Estimated by a model fitted to DFT

At the surrogate r2SCAN+rVV10 level, rhombohedral Y2C (0001) grown on orthorhombic Fe3Al2Si4 (001) shows a work per unit area to separate the interface into two free surfaces of 3.2 J m-2. According to surrogate r2SCAN+rVV10, scheelite CaWO4 (001) grown on orthorhombic Gd3NbO7 (010) has a work per unit area to separate the interface into two free surfaces of 1.4 J m-2. At the surrogate r2SCAN+rVV10 level, orthorhombic NiSi (001) grown on hexagonal NiSb (0001) shows a work per unit area to separate the interface into two free surfaces of 3.3 J m-2. According to surrogate r2SCAN+rVV10, I4/mcm CuAl2(211) on Fm-3m Cu(110) has a work per unit area to separate the interface into two free surfaces of 3 J m-2.